These calculated values have been blurred a little, so none is exact

approximate HSE06 gives the first-neighbour pair formed by substitutional N on the O site and Sr occupying one La site in hexagonal La2O3 [P-3m1] (remark: N_O–Sr_La(+6) may not be converged; the host may rearrange around N_O–Sr_La(+4); N_O–Sr_La(+4) may not be converged) an energy of the +6/+4 transition above the valence band top of -0.06 eV. approximate HSE06 gives the C_O-Ga_Zr pair in monoclinic ZrO2 [P21/c] a position of the +2/+1 level above the VBM of 2.85 eV. approximate HSE06 gives one F atom in an interstitial position next to substitutional Sn on the Ga site in wurtzite GaN a +1/0 ionization level above the VBM of 0.01 eV. approximate HSE06 gives one Ge atom in place of a host Si atom in the first coordination shell of substitutional C on the Si site in beta-Si3N4 a +1/0 level relative to the VBM of 0.78 eV. approximate HSE06 predicts that a single In atom replacing Ga with H at an interstitial site as its nearest neighbour in cubic GaAs has a +1/-1 ionization level above the VBM of 0.8 eV. approximate HSE06 gives a complex of P occupying one Si site and Y at a site normally held by Zr at nearest-neighbour separation in zircon (ZrSiO4) a thermodynamic 0/-2 level above the valence band of 6.29 eV. approximate HSE06 predicts that the nearest-neighbour pair of a vacant O site and the Ge monovacancy in quartz-type GeO2 (remark: the host may rearrange around v_Ge–v_O(0); v_Ge–v_O(0) may not be converged; v_Ge–v_O can rearrange into a lower defect) has a E(0/-2) − E_VBM of 3.67 eV. approximate HSE06 gives Hf on the Y site beside Hf on the Y site in bixbyite Y2O3 (remark: at or just beyond a band edge in HSE06) a thermodynamic charge transition level (-1/-2) from the valence band of 6.17 eV. approximate HSE06 predicts that a complex of substitutional Au on the Si sublattice and substitutional P on the Si sublattice in c-Si has a +1/0 level, VBM-referenced of 0.25 eV. approximate HSE06 gives the F_i defect with substitutional Sn on the Hf site as its nearest neighbour in monoclinic HfO2 (remark: Sn_Hf–F_i(+1) can rearrange into a lower defect; Sn_Hf–F_i(+1) is lower with its parts further apart; Sn_Hf–F_i can rearrange into a lower defect) a +1/0 level, VBM-referenced of 0.56 eV. approximate HSE06 gives W occupying one Mo site directly beside F on the S sublattice in bulk 2H-MoS2 a thermodynamic charge transition level (+1/0) from the valence band of 0.68 eV. approximate HSE06 gives a nearest-neighbor pair of Y at a Ca site and substitutional La on the Ca sublattice in fluorite CaF2 (remark: the host may rearrange around La_Ca–Y_Ca(0); the host may rearrange around La_Ca–Y_Ca(-1)) a position of the 0/-1 level above the VBM of 8.68 eV. approximate HSE06 gives interstitial H next to interstitial H in wurtzite AlN [P63mc] a 0/-2 thermodynamic level (from VBM) of 4.53 eV. approximate HSE06 gives C on Al's site next to Cl on O's site in α-Al2O3 (remark: C_Al–Cl_O can rearrange into a lower defect) a ε(+1/0) − E_V of 4.02 eV. approximate HSE06 gives N occupying one Te site as a nearest neighbour of a vacancy on the Te sublattice in ZnTe [F-43m] (remark: the host may rearrange around N_Te–v_Te(-1); N_Te–v_Te can rearrange into a lower defect) a E(+1/-1) − E_VBM of 0.93 eV. approximate HSE06 predicts that Al on Si's site next to Ga on Si's site in α-quartz SiO2 (remark: the host may rearrange around Al_Si–Ga_Si(+1)) has a +1/0 level relative to the VBM of 0.81 eV.